Estimates for ideal, clean interfaces

estimated r²SCAN+rVV10 predicts that the Pd3B (001)/Na4OI2 (001) interface (remark: this method failed a lab check: work of separation) has a work of separation per unit area of 0.61 J/m2.
estimated r²SCAN+rVV10 predicts that the Ti3SiC2 (0001)/LaSe (100) interface has a work of separation per unit area of 2.04 J/m2.
estimated r²SCAN+rVV10 predicts that the ZrH2 (101)/LaOCl (001) interface (remark: this method failed a lab check: work of separation) has a work of separation per unit area of 0.43 J/m2.
estimated r²SCAN+rVV10 gives the Al (111)/PrOI (001) interface (remark: this method failed a lab check: work of separation) a work of separation per unit area of 0.24 J/m2.
estimated r²SCAN+rVV10 gives the LuPd (100)/V (100) interface a work of separation per unit area of 3.49 J/m2.
estimated r²SCAN+rVV10 predicts that the Zr3Al3C5 (0001)/NaYS2 (0001) interface (remark: this method failed a lab check: work of separation) has a work of separation per unit area of 0.49 J/m2.
estimated r²SCAN+rVV10 gives the Ti (0001)/AuSn4 (001) interface a work of separation per unit area of 2.97 J/m2.
estimated r²SCAN+rVV10 predicts that the CsICl2 (01-12)/GaSe (0001) (P63/mmc) interface has a work of separation per unit area of 0.16 J/m2.
estimated r²SCAN+rVV10 gives the TaB2 (10-11)/Nb2C (011) interface a work of separation per unit area of 2.76 J/m2.
estimated r²SCAN+rVV10 predicts that the Ca (111)/Cu2MgSiSe4 (010) interface (remark: this method failed a lab check: work of separation) has a work of separation per unit area of 1.67 J/m2.
estimated r²SCAN+rVV10 predicts that the tetragonal YSi2 (001)/ZrS (001) interface has a work of separation per unit area of 0.72 J/m2.
estimated r²SCAN+rVV10 predicts that P63/mmc La(0001) on R-3m Al4C3(0001) (remark: this method failed a lab check: work of separation) has a work of separation per unit area of 1.36 J/m2.
estimated r²SCAN+rVV10 gives I4mm Pb2ZrTiO6(110) [perovskite (100)] on P4/nmm AgLaOS(102) a work of separation per unit area of 1.47 J/m2.
estimated r²SCAN+rVV10 gives the cubic ZrO2 (110)/Pr2O2S (0001) interface a work of separation per unit area of 1.6 J/m2.
estimated r²SCAN+rVV10 gives the SrF2 (111)/HfGeTe4 (010) interface a work of separation per unit area of 0.17 J/m2.
estimated r²SCAN+rVV10 gives the KDyS2 (0001)/AuBr (001) interface a work of separation per unit area of 0.3 J/m2.
estimated r²SCAN+rVV10 predicts that Im-3m W(100) on Fm-3m ThP(100) has a work of separation per unit area of 3.17 J/m2.
estimated r²SCAN+rVV10 gives CuAu (101)/CoO-terminated delafossite-type PtCoO2 (01−11) (remark: this method has passed no lab check, and failed one on pairs that react) an interface separation energy of 1.99 J/m2.
estimated r²SCAN+rVV10 predicts that the Ti5Al2C3 (0001)/Co2B (110) interface has a work of separation per unit area of 5.03 J/m2.
estimated r²SCAN+rVV10 gives the Sr3V2O8 (0001)/SrCu2O2 (100) interface a work of separation per unit area of 1.13 J/m2.
estimated r²SCAN+rVV10 gives Pnma CaSnO3(100) on F-43m GaN(110) a work of separation per unit area of 1.96 J/m2.
estimated r²SCAN+rVV10 gives the TaTe2 (20-1)/KLaO2 (0001) interface (remark: this method failed a lab check: work of separation) a work of separation per unit area of 0.43 J/m2.
estimated r²SCAN+rVV10 gives Fm-3m SnTe(110) on I-42d CuGaSe2(110) a work of separation per unit area of 0.38 J/m2.
estimated r²SCAN+rVV10 predicts that P-3m1 Ho2O2Se(0001) on Cmcm InVO4(010) has a work of separation per unit area of 1.01 J/m2.